None of the values below was calculated or measured; each is a machine-learned estimate of what the named method would yield. Some random noise has been added.

With the estimated r2SCAN functional, the relaxed adhesion energy (work per area to split the interface, minimized over which surface keeps the impurity) for a layer of Au(001) on a substrate of IrO2(100) (rutile structure) with 10.6 O atoms per square nanometre sandwiched between them (remark: not checked against measurements) works out to 1.2 J/m².
In the estimated HSE06 description of the dopant-decorated vacancy As3BiV in germanium, the vacancy-dopant cluster binding energy (amount by which the neutral cluster lies below all its isolated neutral parts) is about 5.8 eV.
For reference, the estimated HSE06 pair dissociation energy (energy needed to split the neutral pair into isolated neutral defects) for Fe at an interstitial site paired with one F atom in place of a host P atom at nearest-neighbour distance in zinc-blende InP is 1.80 eV.
The short answer is that the estimated HSE06 pair stabilization energy (energy saved by combining two neutral defects into a neutral complex) for Sb on the Si sublattice and the Ta_i defect side by side in 4H-SiC is about 0.33 eV.
Estimated r2SCAN puts the dopant segregation energy (positive if the dopant prefers the semiconductor interior to every interface site) for the amorphous Al0.6Nd0.4O1.5/Si(001) interface with B on the Si sublattice (remark: an idealized interface; a learned potential made the glass) at -0.5 eV.
What does estimated HSE06 give for the complex binding energy (sum of the two neutral formation energies minus that of the neutral pair) of a pair of adjacent defects in zinc-blende AlAs comprising Si substituting for Al and a single Al vacancy? 1.9 eV.
The estimated r2SCAN number for the relaxed work of separation of the Os(0001)/Nb2O5(111) (B-type pentoxide structure) junction incorporating S at a coverage of 0.12 ML (remark: not checked against measurements) is about 0.01 J/m2.
[estimated HSE06] The pair binding strength (energy by which the neutral pair lies below its separate neutral constituents) for the 1NN complex of the Cr interstitial with Se substituting for N in wurtzite GaN is 0.2 eV.
